MgPd on ZnSe(001) / ML-r²SCAN / interfacial energy 0.33 J/m^2
amorphous silicon magnesium tantalum oxynitride (Mg/(Si+Mg+Ta) = 0.32, Ta/(Si+Mg+Ta) = 0.19, N/(N+O) = 0.27) / ML-HSE06 (remark: a learned potential made the glass) / predicted bandgap with tail states 3.91 eV